Neural-network predictions for possibly hypothetical materials.

At the ML-r2SCAN meta-GGA level, Y7Zr8TaN16 (P-6, no. 174) shows a ρλ product along the best axis of 14.2 ×10⁻¹⁶ Ω m².
According to ML-r2SCAN meta-GGA, Ca3Mg3Ge26Pt8 (R3m, no. 160) has a mean atomic volume of 19.3 Å³/atom.
According to ML-r2SCAN shifted to the HSE06 gap, La3AgSnSe7 (P63, no. 173) has an E_onset (direct absorption, α = 10/μm) of 2.93 eV.
According to ML-r2SCAN+rVV10, KSi3Ge2 (C2/m, no. 12) has a Young's modulus of elasticity of 77 GPa.
At the ML-r2SCAN meta-GGA level, Hf3PtC (Aem2) shows an Im ε_inter at ħω = 2 eV of 18.8.
According to ML-r2SCAN meta-GGA, CsLaMnS3 (Cmcm, no. 63) has an e⁻ polaron eff. mass of 2.56 m_0.
At the ML-r2SCAN meta-GGA level, a neutral Al vacancy in PrPd4Al8 (I4/mmm) (Al-rich) shows an unrelaxed defect formation energy of 1.92 eV.
At the ML-r2SCAN meta-GGA level, Ba2SrGa4Ni3 (Immm, no. 71) shows an average interband ε₂ between 800 and 2500 nm of 31.3.